| Compound | Symmetry | Case | Method | Remark | Result |
|---|---|---|---|---|---|
| monoclinic La2Ti2SiO9 | C2/m | F substituting for O, in the growth limit that most favours this defect | ML-r2SCAN with HSE06 band edges | further charges may be stable | formation energy with the Fermi level at midgap -1.66 eV |
| orthorhombic MgSi2O5 | Ccc2 | N substituting for O, in the growth limit that most favours this defect | ML-r2SCAN+rVV10 with HSE06 band edges | further charges may be stable | formation energy with the Fermi level at midgap 1.83 eV |
| monoclinic Ca11Al14O32 | C2 | Si substituting for Al | an ML model of the study of a defect (r2SCAN, against HSE06's band edges) | further charges may be stable | ΔHf of the defect at EF = E_VBM + Eg/2 in its most favorable growth limit -1.29 eV |
| RbTlS | P3m1 | Tl vacancy, in the growth that favours it most | ML-r2SCAN with HSE06 band edges | further charges may be stable | formation energy with the Fermi level at midgap 0.32 eV |